Values estimated by a neural network (not first-principles results).

Within ML-r2SCAN, a (110)-oriented cubic Pr$_{2}$Si$_{2}$S$_{7}$ surface [#227] (remark: 4f levels left out) is found to have an ionization potential (IP) of 5.39 eV.
a (010)-oriented orthorhombic SrB$_{2}$Se$_{6}$ surface [#64] was studied in ML-r2SCAN+rVV10, where its ionization potential (IP) equals 5.64 eV.
a (001)-oriented monoclinic HfZrN$_{2}$ClBr surface [#11] was studied in ML-r2SCAN, where its ionization potential (IP) equals 6.75 eV.
a (010)-oriented orthorhombic MgSi$_{2}$O$_{5}$ surface [#52] was studied in ML-r2SCAN, where its ionization potential (IP) equals 7.37 eV.
The (010) surface of Pt2NaAsS4 [Pc] was studied in ML-r2SCAN+rVV10, where its ionization potential (IP) equals 5.17 eV.
The (10-10) surface of Sr2Lu4ScGa3O14 [P63mc] was studied in ML-r2SCAN, where its ionization potential (IP) equals 5.18 eV.
Within ML-r2SCAN+rVV10, the (10-11) surface of SrPo [P63/mmc] is found to have an ionization potential (IP) of 4.25 eV.
a (110)-oriented monoclinic GeSe$_{3}$S surface [#4] was studied in ML-r2SCAN+rVV10, where its ionization potential (IP) equals 5.73 eV.
Within ML-r2SCAN, a (001)-oriented triclinic Na$_{2}$FeO$_{3}$ surface [#2] is found to have an ionization potential (IP) of 3.56 eV.
The (2-11) surface of Mg3CaI8 [P-1] was studied in ML-r2SCAN, where its ionization potential (IP) equals 6.58 eV.
a (011)-oriented orthorhombic Ga$_{6}$Pb$_{3}$W$_{2}$S$_{16}$ surface [#66] was studied in ML-r2SCAN+rVV10, where its ionization potential (IP) equals 5.38 eV.
Within ML-r2SCAN, a (102)-oriented tetragonal KNi$_{2}$VO$_{5}$ surface [#140] is found to have an ionization potential (IP) of 4.48 eV.